Neural-network predictions for materials that may not exist (not calculations)

| Formula | Symmetry | Functional | Effective mass of holes [m_e] |
|---|---|---|---|
| I6In2LaNa | No. 5 | ML-r2SCAN+rVV10 | 1.1 |